Estimates, from a fitted model

Columns: ML-estimated bulk modulus B [GPa]; ML-estimated enthalpy of formation from the elements [eV atom⁻¹]; ML-estimated Debye temperature θ_D [K]; ML-estimated melting point [kelvins]
Tm2Si4CN6 [P21/c] | 160 -1.43 642 2120
Mg2Si0.95Ge0.05 [Fm-3m] | 55 -0.23 574 1343
Al0.8Ga0.2N [P63mc] | 200 -1.47 846 2496
La2Tl3HO8 | 110 -1.92 280 1426
La2AlPd9 | 140 -0.72 294 1736
SeF6 | 6.9 -1.62 152 154
Cr0.05Ni0.95 | 200 0.02 468 1628
Cs0.83Pb0.43Eu1.29Se2 [I4/mmm] | 29 -1.72 157 1462